Estimated by a model fitted to DFT

ML-estimated r2SCAN+rVV10 gives P-3m1 Ni2In3(10-10) on Pmn21 Ag3PSe4(110) (remark: this method failed a lab check: work of separation) a separation work of 1.1 J/m2.
ML-estimated r2SCAN+rVV10 gives a ZrRu(111)/Ge(100) stack (remark: this method failed a lab check: work of separation) a separation work of 3.94 J/m2.
ML-estimated r2SCAN+rVV10 predicts that a ZrRu(111)/Ti2O3(0001) stack has a separation work of 2.61 J/m2.
ML-estimated r2SCAN+rVV10 predicts that a V3B2(100)/LiBr(110) stack (remark: this method failed a lab check: work of separation) has a separation work of 1.24 J/m2.
ML-estimated r2SCAN+rVV10 gives a RuAl(110)/CrN(100) stack (remark: this method failed a lab check: work of separation) a separation work of 2.66 J/m2.
ML-estimated r2SCAN+rVV10 predicts that Pm-3m CuAu3(110) on Fm-3m Ni(100) has a separation work of 3.41 J/m2.
ML-estimated r2SCAN+rVV10 predicts that Pmmn RuB2(001) on Fm-3m NaI(100) (remark: this method failed a lab check: work of separation) has a separation work of 1.12 J/m2.
ML-estimated r2SCAN+rVV10 predicts that a Bi4Se3(0001)/MgO2H2(0001) stack (remark: this method failed a lab check: work of separation) has a separation work of 0.25 J/m2.
ML-estimated r2SCAN+rVV10 gives a LaSn3(110)/Pt(111) stack a separation work of 3.08 J/m2.
ML-estimated r2SCAN+rVV10 gives a Pd(110)/Sc2Se3(001) stack (remark: this method failed a lab check: work of separation) a separation work of 2.1 J/m2.
ML-estimated r2SCAN+rVV10 gives a Sb(0001) coating on Ti-terminated 211 MAX-structured Ti2AlN(0001) (remark: this method has passed no lab check, and failed one on pairs that react) an ideal work of separation (W_sep) of 2.84 J/m2.
ML-estimated r2SCAN+rVV10 gives a LuS(100)/SrNbO3(010) stack a separation work of 1.64 J/m2.
ML-estimated r2SCAN+rVV10 predicts that a Pd2B(110)/cubic GaN(110) stack (remark: this method failed a lab check: work of separation) has a separation work of 1.67 J/m2.
ML-estimated r2SCAN+rVV10 predicts that a CoGa3(001)/Zr3O(11-23) stack has a separation work of 3.39 J/m2.
ML-estimated r2SCAN+rVV10 predicts that a LaMg3(111)/MoO3(100) stack (remark: this method failed a lab check: work of separation) has a separation work of 4.4 J/m2.
ML-estimated r2SCAN+rVV10 gives a CoSi2(110)/Li2AgSb(110) stack (remark: this method failed a lab check: work of separation) a separation work of 1.67 J/m2.
ML-estimated r2SCAN+rVV10 predicts that a HoHg(110)/InPO4(010) stack (remark: this method failed a lab check: work of separation) has a separation work of 2.72 J/m2.
ML-estimated r2SCAN+rVV10 gives P-43n Ag3PO4(110) on Pa-3 PtAs2(110) a separation work of 1.45 J/m2.
ML-estimated r2SCAN+rVV10 predicts that Fm-3m ScAs(100) on P6/mmm TiB2(10-12) has a separation work of 2.13 J/m2.
ML-estimated r2SCAN+rVV10 gives Pnma Cr3C(010) on Pm-3m ScAl3(111) a separation work of 4.44 J/m2.
ML-estimated r2SCAN+rVV10 gives a Ge(110)/Rb2SnCl6(110) stack a separation work of 0.71 J/m2.
ML-estimated r2SCAN+rVV10 gives a GeSb2Te4(0001)/Li3N(10-10) stack a separation work of 0.62 J/m2.
ML-estimated r2SCAN+rVV10 gives a PdCu3(110)/PtTe2(0001) stack a separation work of 1.74 J/m2.
ML-estimated r2SCAN+rVV10 predicts that a CaPdF6(01-12)/KMgH3(110) stack has a separation work of 1.18 J/m2.